| Formula | Symmetry | System | Method | Remark | Result |
|---|---|---|---|---|---|
| Fr2Cs2OI2 | #8 | - | ML-hybrid DFT (HSE06) | - | estimated bandgap 2.6 eV |
| Ba3MnPu2O9(10-10) surface | #150 | from the bulk band edges | ML-r2SCAN+U | - | ionization potential (IP) 3.4 eV |
| MgZnS2 | #160 | - | ML-r2SCAN and r2SCAN+rVV10 | - | total (electronic + ionic) dielectric constant 7 |
| ZnZrWO6(001) surface | #60 | from the bulk band edges | ML-DFT (r2SCAN) | - | ionization potential (IP) 8.0 eV |
| Ag host with Pb solute at T = 450 K | - | - | ML-DFT (r2SCAN) | - | free energy of solute segregation to grain boundaries -0.3 eV |
| amorphous SiO2/HfO2 with an oxide layer of 50% Ca and 50% Pb | - | - | ML-DFT (r2SCAN) | a learned potential made the glass; this method failed a lab check; the HfO2 is largely crystalline | V_th shift -0.89 V |
| Sr2IrSi(100) surface | #62 | - | ML-RPBE | - | RPBE adsorption energy of H -0.6 eV |
| AgZn2AlSe4 | #121 | Vac_Al (q = 0) center, Al-rich | ML-DFT (r2SCAN) | - | defect formation energy 4.8 eV |
| Ga2SbAsSe2 | Pbam | at 300 K | ML-DFT (r2SCAN) | - | k_L (no isotope scattering) 6 W m-1 K-1 |
| Ag2Zn2Cu(11-1) surface | #15 | - | ML-DFT (r2SCAN) | - | WF 4.3 eV |
| Ca2PtSi | #38 | - | ML-DFT (r2SCAN) | - | compression modulus 56 GPa |
| glassy Nb2O5–HfO2–La2O3 (40.3 mol% Nb2O5, 56.1 mol% HfO2, 3.6 mol% La2O3) | - | - | ML-r2SCAN with HSE06's shift | a learned potential made the glass; this method failed a lab check | estimated E_Tauc 4.3 eV |